Values estimated by a neural network for possibly hypothetical materials (not first-principles results)

Within ML-r²SCAN+rVV10, monolayer SnS on TiS2 is found to have a unrelaxed work of separation of 0.40 J/m².
Within ML-r²SCAN+rVV10, a NbN(100) contact to ML HfSe$_{2}$ is found to have a unrelaxed work of separation of 1.27 J/m².
Within ML-r²SCAN+rVV10, monolayer WSe2 on Re(10-10) is found to have a unrelaxed work of separation of 1.28 J/m².
Within ML-r²SCAN+rVV10, a CoSi$_{2}$(111) contact to ML HfSe$_{2}$ is found to have a unrelaxed work of separation of 0.53 J/m².
monolayer ZrS2 on Re(10-10) was studied in ML-r²SCAN+rVV10, where its unrelaxed work of separation equals 2.69 J/m².
an Ag(111) contact to ML h-BN was studied in ML-r²SCAN+rVV10, where its unrelaxed work of separation equals 0.41 J/m².
monolayer h-BN on ZrC(100) was studied in ML-r²SCAN+rVV10, where its unrelaxed work of separation equals 0.36 J/m².
Within ML-r²SCAN+rVV10, a RuO$_{2}$(110) contact to ML ZrS$_{2}$ is found to have a unrelaxed work of separation of 0.32 J/m².
monolayer BiOI on Ni(111) was studied in ML-r²SCAN+rVV10, where its unrelaxed work of separation equals 0.68 J/m².
monolayer MoSSe (Se side down) on Ir(111) was studied in ML-r²SCAN+rVV10, where its unrelaxed work of separation equals 1.17 J/m².
monolayer BiOBr on Nb2CS2 was studied in ML-r²SCAN+rVV10, where its unrelaxed work of separation equals 0.25 J/m².
Within ML-r²SCAN+rVV10, a TaC(100) contact to ML MoS$_{2}$ is found to have a unrelaxed work of separation of 0.79 J/m².
monolayer ZrNCl on Cd(10-10) was studied in ML-r²SCAN+rVV10, where its unrelaxed work of separation equals 0.29 J/m².
Within ML-r²SCAN+rVV10, a Pb(111) contact to ML MoSi$_{2}$N$_{4}$ is found to have a unrelaxed work of separation of 0.32 J/m².
monolayer PtTe2 on Nb(110) was studied in ML-r²SCAN+rVV10, where its unrelaxed work of separation equals 2.02 J/m².
a Pt(100) contact to ML PdSe$_{2}$ was studied in ML-r²SCAN+rVV10, where its unrelaxed work of separation equals 2.27 J/m².
Within ML-r²SCAN+rVV10, a PtTe contact to ML α-In$_{2}$Se$_{3}$ (octahedral In down) is found to have a unrelaxed work of separation of 0.36 J/m².
a VS$_{2}$ contact to ML HfSe$_{2}$ was studied in ML-r²SCAN+rVV10, where its unrelaxed work of separation equals 0.27 J/m².
a V(110) contact to ML PtSe$_{2}$ was studied in ML-r²SCAN+rVV10, where its unrelaxed work of separation equals 3.60 J/m².
Within ML-r²SCAN+rVV10, an Ag(111) contact to ML WSSe (S side down) is found to have a unrelaxed work of separation of 0.65 J/m².
Within ML-r²SCAN+rVV10, monolayer Sb2Te3 on Ru(0001) is found to have a unrelaxed work of separation of 1.99 J/m².
Within ML-r²SCAN+rVV10, an In(101) contact to ML MoSSe (Se side down) is found to have a unrelaxed work of separation of 0.44 J/m².
monolayer BiOBr on Td-MoTe2 was studied in ML-r²SCAN+rVV10, where its unrelaxed work of separation equals 0.21 J/m².
Within ML-r²SCAN+rVV10, monolayer BiOBr on 1T-TaS2 is found to have a unrelaxed work of separation of 0.24 J/m².